Surrogate-model predictions

Fd-3m NdPt2 (100) on Cmcm AgCuS (010) was studied in ML-predicted r2SCAN+rVV10 (remark: this method failed a lab check: work of separation), where its work of separation equals 2.31 J/m².